# Surrogate-model predictions for known or invented materials

ML-HSE06 run on La₈O₈Te₃Se (space group P4/mmm) finished: optical permittivity ε_opt = 5.77
ML-r2SCAN run on VNi8 (space group I4/mmm) finished: bulk modulus B_0 = 226 GPa
ML-r2SCAN+rVV10 run on Im-3m W(110) with a Fd-3m C(100) overlayer (remark: this method failed a lab check) finished: interface separation energy = 5.78 J m⁻²
ML-r2SCAN+rVV10 run on Ba₆PdP (space group C2/m) finished: enthalpy of formation = -0.51 eV atom⁻¹
ML-r2SCAN+rVV10 run on P21/c ZrO2(11-1) on Pnma Sr3SiO(100) (remark: this method failed a lab check) finished: interface separation energy = 0.78 J m⁻²
ML-r2SCAN+rVV10 with HSE06 band edges run on R-3m Bi(01-12) on Pnma TaVO₅(100) (remark: this method failed a lab check) finished: φ_Bn = 0.03 eV
ML-r2SCAN run on K2LiFeO3 (space group Cmme), K and Li on each other's sites, charge: 0 finished: close anti-site pair energy = 2.00 eV
ML-r2SCAN+rVV10 run on Ni₂SnO₄(201) surface (space group C2/m) finished: ionization potential (IP) = 5.60 eV
ML-HSE06+SOC run on junction between InGaP (In content 68.75%) and In₀.₄₃₇₅Al₀.₃₇₅Ga₀.₁₈₇₅As on a (001) GaAs substrate (remark: this method failed a lab check) finished: valence band offset E_v(In₀.₆₈₇₅Ga₀.₃₁₂₅P) − E_v(In₀.₄₃₇₅Al₀.₃₇₅Ga₀.₁₈₇₅As) = -0.35 eV
ML-HSE06 run on YGa₃O₆ (space group P2/c) finished: optical permittivity ε_opt = 3.60
ML-r2SCAN run on glassy Si₀.₅₉Al₀.₂₅Y₀.₁₃Ti₀.₀₃O₀.₉₈N₀.₅₅ (remark: a learned potential made the glass) finished: formation energy per atom = -2.36 eV atom⁻¹
ML-r2SCAN+rVV10 run on glassy SiO₂–La₂O₃–ZnO (72.4 mol% SiO₂, 22.7 mol% La₂O₃, 4.9 mol% ZnO) (remark: a learned potential made the glass) finished: density = 4.17 g/cm3
ML-r2SCAN+rVV10, over all directions run on MgAlSbSe (space group Pmn2₁) finished: electron band mass = 0.29 m_e
ML-r2SCAN with HSE06 band edges run on Ba₂MgWO₆ (space group Fm-3m), Na substitutional on Mg, defect formation energy minimized over growth conditions (remark: further charges may be stable) finished: formation energy ΔE_f with the Fermi level at the center of the bandgap = -0.01 eV
ML-r2SCAN and r2SCAN+rVV10 run on SrPrRhS4 (space group Fm-3m) finished: optical permittivity ε_opt = 7.72
ML-r2SCAN run on largely disordered BeZr deposited on a-Al₂O₃ (remark: a learned potential made the glass) finished: W_sep (unrelaxed) = 3.91 J m⁻²
ML-r2SCAN run on TlPbPSe₄(100) surface (space group Pna2₁), from the bulk band edges finished: ionization potential (IP) = 5.36 eV
an ML model of a learned potential run on amorphous Ge18Se8S48Te26 finished: density = 3.62 g/cm3
ML-r2SCAN+U run on NiSeO₃ (space group Cc) finished: bulk modulus B_0 = 62 GPa
ML-r2SCAN+rVV10 run on Pm-3m LaZn(110) on I4mm BaSrTi2O6(100) [perovskite (110)] (remark: this method failed a lab check) finished: interface separation energy = 2.07 J m⁻²
ML-r2SCAN+rVV10 run on amorphous B72Mg19Si9 oxynitride with 20% N (remark: a learned potential made the glass) finished: modulus of elasticity = 65 GPa
ML-HSE06 run on KSr₂(AlO₃)F₂ (space group P-31m) finished: predicted E_gap = 5.65 eV
ML-r2SCAN+rVV10 run on Fe₂NbSi(331) surface (space group Fm-3m) finished: surface formation energy = 2.67 J m⁻²
ML-r2SCAN run on Rh5CuSe6 (space group Cmmm) finished: G-modulus = 41.8 GPa
ML-r2SCAN run on AgZn/In₂AsP(110) Schottky contact finished: interface energy per unit area = 0.64 J m⁻²
ML-r2SCAN run on Hf₁₅SbO₇N₁₇ (space group P1) finished: bulk modulus B_0 = 216 GPa
ML-r2SCAN+D3 run on glassy Sb₅₉Te₄₁ (at.%) (remark: a learned potential made the glass) finished: formation energy per atom = 0.02 eV atom⁻¹
ML-r2SCAN run on Ru host with Au solute at T = 700 K finished: GB segregation free energy = -0.69 eV
ML-r2SCAN+rVV10 run on a-Hf₀.₅₃Al₀.₄₇O₀.₇₂₃N₀.₆₉₅ (remark: a learned potential made the glass) finished: modulus of elasticity = 170 GPa
ML-r2SCAN with HSE06 band edges run on Rb₃PdF₆ (space group P2₁/c), F interstitial (remark: further charges may be stable) finished: E(0/-) - E_VBM = 1.50 eV
ML-r2SCAN with HSE06 band edges run on Mn9Cd3As8O32 (space group Pm), As on Cd's site, in the growth that favours it most (remark: further charges may be stable) finished: formation energy ΔE_f with the Fermi level at the center of the bandgap = 1.47 eV
ML-r2SCAN with hybrid band edges run on a-Ga₀.₉Ta₀.₁O₁.₆/Si insulator-semiconductor interface (remark: a learned potential made the glass; this method failed a lab check) finished: conduction band offset E_c(Ga₀.₉Ta₀.₁O₁.₆) − E_c(Si) = -0.26 eV